Surrogate-model predictions

ML-predicted r²SCAN+rVV10 run on Pm-3m TbMg(100) on Pm-3m HfRu(100) finished: work of separation = 3.85 J/m²
ML-predicted r²SCAN+rVV10 run on KNdTe2(10-14) on Ba2ZnAs2(010) finished: work of separation = 0.64 J/m²
ML-predicted r²SCAN+rVV10 run on Fd-3m Bi2Ru2O7(110) on Pna21 LiB3O5(100) (remark: this method failed a lab check: work of separation) finished: work of separation = 1.36 J/m²
ML-predicted r²SCAN+rVV10 run on Pd16S7(110) on gallium antimonide (110) (remark: this method failed a lab check: work of separation) finished: work of separation = 1.98 J/m²
ML-predicted r²SCAN+rVV10 run on MgAu(100) on dimolybdenum carbide (010) finished: work of separation = 2.93 J/m²
ML-predicted r²SCAN+rVV10 run on Fm-3m Co2FeAl(110) on Pnma ZrGe(110) finished: work of separation = 2.9 J/m²
ML-predicted r²SCAN+rVV10 run on tellurium dioxide (100) on barium hexafluorostannate (01-12) finished: work of separation = 0.43 J/m²
ML-predicted r²SCAN+rVV10 run on I4/mmm VNi3(001) on Fm-3m PbTe(100) (remark: this method failed a lab check: work of separation) finished: work of separation = 2.1 J/m²
ML-predicted r²SCAN+rVV10 run on I41/amd YSi2(001) on P-43m Cu3NbS4(100) (remark: this method failed a lab check: work of separation) finished: work of separation = 1.08 J/m²
ML-predicted r²SCAN+rVV10 run on Pd3B(001) on terbium(0001) finished: work of separation = 3.72 J/m²
ML-predicted r²SCAN+rVV10 run on LaMg3(110) on gold(110) finished: work of separation = 3.34 J/m²
ML-predicted r²SCAN+rVV10 run on Ce(111) on ZrSi2(001) (C49 structure) (remark: this method has passed no lab check, and failed one on pairs that react) finished: work of separation = 2.8 J/m²
ML-predicted r²SCAN+rVV10 run on neodymium monosulfide (100) on aluminum phosphide (110) (remark: this method failed a lab check: work of separation) finished: work of separation = 0.89 J/m²
ML-predicted r²SCAN+rVV10 run on P21/m MoTe2(001) on Pnma Ca2Ge(100) (remark: this method failed a lab check: work of separation) finished: work of separation = 0.77 J/m²
ML-predicted r²SCAN+rVV10 run on tetragonal molybdenum dioxide (101) on molybdenum mononitride (10-11) finished: work of separation = 2.79 J/m²
ML-predicted r²SCAN+rVV10 run on dinickel boride (110) on PdGa(111) finished: work of separation = 3.99 J/m²